Machine-learning estimates, not calculations

At the ML-HSE06 level, Mo on Ga's site next to a vacancy of Ga in wurtzite GaN (space group P63mc) shows a neutral-state association energy of 3.75 eV. According to ML-estimated HSE06, substitutional indium on the yttrium sublattice next to substitutional magnesium on the yttrium sublattice in bixbyite Y2O3 has a fixed-charge binding energy for In_Y(0) + Mg_Y(-1) → In_Y–Mg_Y(-1) of 0.1 eV. At the ML-estimated HSE06 level, the first-neighbour pair formed by the H interstitial and Be on the Hf sublattice in monoclinic HfO2 shows a binding energy in the neutral charge state of 5.19 eV. At the estimated HSE06 level, B occupying one Ga site adjacent to substitutional B on the Ga site in β-Ga2O3 shows a binding energy (positive if they attract) (B_Ga(0) + B_Ga(0) → B_Ga–B_Ga(0)) of 0.06 eV. At the surrogate HSE06 level, Cu on the Zn sublattice as a nearest neighbour of a single Cu atom replacing Zn in wurtzite ZnO shows a binding energy (Fermi level at mid-gap) of 0.19 eV. According to ML-predicted HSE06, a complex of substitutional O on the Sb site and the Na_Ga substitutional defect at nearest-neighbour separation in zinc-blende GaSb has a binding energy (positive if they attract) (Na_Ga(-2) + O_Sb(+1) → Na_Ga–O_Sb(-1)) of 1.75 eV. At the ML-estimated HSE06 level, Mg replacing a Zr atom beside substitutional C on the Zr sublattice in zircon, ZrSiO4 shows a binding energy (positive if they attract) (C_Zr(+1) + Mg_Zr(+1) → C_Zr–Mg_Zr(+2)) of 0.98 eV. According to surrogate HSE06, Ti on Al's site next to interstitial Li in 2H-AlN has a binding energy (positive if they attract) (Ti_Al(+1) + Li_i(+1) → Ti_Al–Li_i(+2)) of -0.47 eV. According to surrogate HSE06, F on Si's site next to O on C's site in 4H-SiC (space group P63mc) has a pair binding energy for a Fermi level at mid-gap of 3.06 eV. At the ML-estimated HSE06 level, the Fe_i-H_i pair in cubic BN shows a E_B (neutral) of 2.6 eV. According to estimated HSE06, Si on the P sublattice immediately neighbouring one Sc atom in place of a host Ga atom in zinc-blende GaP has a charge-neutral pair binding energy of 0.07 eV. At the surrogate HSE06 level, Sr occupying one Si site directly beside Ti substituting for Si in zircon-type HfSiO4 shows a complex binding energy with E_F at the conduction band's bottom of -1.03 eV. At the ML-predicted HSE06 level, a complex of La at a Zr site and W replacing a Zr atom in m-ZrO2 shows a defect-pair binding energy for La_Zr(-1) + W_Zr(+1) → La_Zr–W_Zr(0) of 0.42 eV. At the estimated HSE06 level, interstitial Co next to interstitial Fe in Hf0.5Zr0.5O2 in hafnia's polar orthorhombic form, with Hf and Zr in alternate (001) planes shows a binding energy of the +4 complex of -0.43 eV. According to surrogate HSE06, carbon at a tellurium site paired with a chlorine interstitial in zinc-blende CdTe (space group F-43m) has a charge-neutral pair binding energy of 1.08 eV. At the surrogate HSE06 level, the Fe_Ge-Si_Ge complex in α-quartz GeO2 (space group P3121) shows an equilibrium binding energy at mid-gap of 0.13 eV.